Surrogate-model predictions

film of hexagonal WN(0001) on cubic Pd3Sn(111) by surrogate r2SCAN+rVV10 -> work of separation (WoS) 4.77 J/m2
film of tetragonal TaO2(101) on cubic PtSn2(110) by surrogate r2SCAN+rVV10 -> work of separation (WoS) 1.18 J/m2